Approximate values from a learned model for materials that may not exist.

[ML-r2SCAN+rVV10] cubic Al8Nb5Ta5S8 (P-43m): estimated electronic band gap = 0.00 eV
[ML-r²SCAN] cubic ordered Mg3Sb0.5As1.5 (Ia-3): hole effective mass = 0.98 m₀